According to ML-r2SCAN, La4Ge6B6C4O35 (space group Cm) has a shear modulus G of 54 GPa.
According to ML-r2SCAN, tetragonal RaHfOS2 (space group P4/mmm) has a shear modulus G of 66 GPa.
At the ML-r2SCAN level, cubic Hf7ZrN8 (space group Fm-3m) shows a shear modulus G of 170 GPa.
According to ML-r2SCAN, hexagonal RuScGa (space group P-62m) has a shear modulus G of 46 GPa.
At the ML-r2SCAN level, hexagonal Zr5IrSn3 (space group P63/mcm) shows a shear modulus G of 57 GPa.
According to ML-r2SCAN, tetragonal La2TeP8S22 (space group P4/n) has a shear modulus G of 9 GPa.
At the ML-r2SCAN level, monoclinic Cs6PaZnIn4Hg3Se15 (space group Pc) shows a shear modulus G of 10 GPa.
According to ML-r2SCAN, TaPd2Pt (space group I4/mmm) has a shear modulus G of 100 GPa.